Co2Be9Si [P-4m2], (100) surface; ML-r2SCAN; IP 4.7 eV
orthorhombic Ag2CdSiS4 [Pna2_1, no. 33], (010)-oriented surface; ML-r2SCAN+rVV10; IP 6.0 eV
cubic indium fluoride [Pm-3m, no. 221], (100)-oriented surface; ML-r2SCAN+rVV10; IP 9.9 eV
monoclinic CsAgCl2 [C2/c, no. 15], (11-1)-oriented surface; ML-r2SCAN; IP 5.6 eV
monoclinic BaV2AgHg2O8 [P2_1, no. 4], (001)-oriented surface; ML-r2SCAN; IP 5.9 eV
hexagonal CaMg4Te5 [P6_3/mmc, no. 194], (11-20)-oriented surface; ML-r2SCAN+rVV10; IP 5.0 eV
tetragonal Tl2Cd3SiTe6 [I-42m, no. 121], (110)-oriented surface; ML-r2SCAN; IP 4.8 eV
orthorhombic Rb2Te5 [Cmcm, no. 63], (010)-oriented surface; ML-r2SCAN; IP 3.7 eV
orthorhombic EuIBr [Pnma, no. 62], (101)-oriented surface; ML-r2SCAN+rVV10; IP 3.7 eV
monoclinic strontium molybdate [P2_1/c, no. 14], (10-1)-oriented surface; ML-r2SCAN+rVV10; IP 7.5 eV
orthorhombic CsNbB2O6 [Pmn2_1, no. 31], (010)-oriented surface; ML-r2SCAN; IP 6.0 eV
hexagonal BaSb14Te18S4 [P6_3/m, no. 176], (13-40)-oriented surface; ML-r2SCAN+rVV10; IP 5.0 eV